compound, functional, remark, result
AlAsSb (12.5% Sb)/GaAs on a (110) AlAs0.125P0.875 substrate, ML-HSE06 with spin–orbit coupling, this method failed a lab check, conduction band offset of GaAs with respect to AlAs0.875Sb0.125 0.50 eV
GaN/In0.3125Al0.4375Ga0.25N on a (0001) AlN substrate, ML-HSE06 with spin–orbit coupling, this method failed a lab check, conduction band offset of In0.3125Al0.4375Ga0.25N with respect to GaN -0.51 eV
Al0.6875Ga0.3125N/In0.0625Al0.3125Ga0.625N on AlN(0001), ML-HSE06 with spin–orbit coupling, this method failed a lab check, conduction band offset of In0.0625Al0.3125Ga0.625N with respect to Al0.6875Ga0.3125N -0.75 eV
Si0.09375Ge0.90625/In0.5Al0.5As on Ge(110), ML-HSE06 with spin–orbit coupling, this method failed a lab check, conduction band offset of In0.5Al0.5As with respect to Si0.09375Ge0.90625 0.03 eV
SiGe (71.875% Ge)/Si0.0625Ge0.84375Sn0.09375 on a (001) GaAs substrate, ML-HSE06 with spin–orbit coupling, this method failed a lab check, conduction band offset of Si0.0625Ge0.84375Sn0.09375 with respect to Si0.28125Ge0.71875 0.03 eV
ZnSe/In0.25Al0.75As0.25P0.75 on a (001) ZnSe substrate, ML-HSE06 with spin–orbit coupling, this method failed a lab check, conduction band offset of In0.25Al0.75As0.25P0.75 with respect to ZnSe 0.00 eV
InAlSb (81.25% In)/CdTe on a (001) CdTe substrate, ML-HSE06 with spin–orbit coupling, this method failed a lab check, conduction band offset of CdTe with respect to In0.8125Al0.1875Sb 0.24 eV
In0.5Ga0.5As0.4375Sb0.5625/In0.8125Al0.1875As0.9375Sb0.0625 on InAs(001), ML-HSE06 with spin–orbit coupling, this method failed a lab check, conduction band offset of In0.8125Al0.1875As0.9375Sb0.0625 with respect to In0.5Ga0.5As0.4375Sb0.5625 -0.19 eV